# A fitted model's guesses for real and hypothetical materials

[ML-r2SCAN+rVV10 with HSE06 band edges] I4/mmm titanium trialuminide (001)/C2/c LSO(10-1) Schottky contact (remark: this method failed a lab check): φ_Bn = 1.7 eV
[ML-r²SCAN] ScYHfFe (F-43m): formation energy = 0.2 eV per atom
[ML-r2SCAN+D3] Ge–As–Se glass (20 at.% Ge, 11 at.% As and 69 at.% Se) (remark: a learned potential made the glass): ΔE_f = -0.1 eV per atom
[ML-HSE06+D3] Ge3S5Zn (Pmma): predicted energy gap = 1.2 eV